Source of all values: a machine-learned model estimating the named method's output, not calculations or measurements. Some random noise has been added.

According to ML-r2SCAN, the best-site segregation energy for a single Cl interstitial at the interface between amorphous La0.6Al0.4O1.5 and Ge(001) (remark: an idealized interface; a learned potential made the glass) equals -3.4 eV.
What does ML-r2SCAN give for the segregation energy per atom (most stable interface position minus a position inside the semiconductor) of As occupying one Ge site at the interface between V3Si (A15) and Ge(110) (remark: an idealized interface)? -1.30 eV.
In the case of Ag(111) on Ta-ended aluminium diboride-type TaB2(0001) with Cl at an areal density of 12.1 nm^-2 between them (remark: not checked against measurements), the separation energy per unit area (after relaxation, impurity kept on the side that minimizes the energy) from ML-r2SCAN is 0.1 J/m².
The table lists the ML-r2SCAN separation energy per unit area (after relaxation, impurity kept on the side that minimizes the energy) for CuAu(101) deposited over O at an areal density of 7.2 nm^-2 on rock salt-type NaF(001) (remark: not checked against measurements) as 0.1 J/m².
For a defect pair in MgO (Fm-3m) with an extra Pt atom between lattice sites next to the Al_i defect, we find the ML-HSE06 binding energy (drop in energy from two distant neutral defects to one neutral pair) to be about 3.41 eV.
ML-r2SCAN puts the relaxed separation energy per unit area for Sn(100) bonded to rhombohedral MoB2-type MoB2(10-14) with 6.4 atoms/nm² of Mn in between (remark: not checked against measurements) at 2.60 J/m2.
What does ML-r2SCAN give for the work of separation after relaxation of Cr(110) in contact with Na2O(111) (antifluorite structure) across an interface containing 0.81 ML of S (remark: not checked against measurements)? about 0.5 J/m².
